ML-r²SCAN gives SrIr₅ (303̄1) [P6/mmm] a surface energy of 1.93 J/m².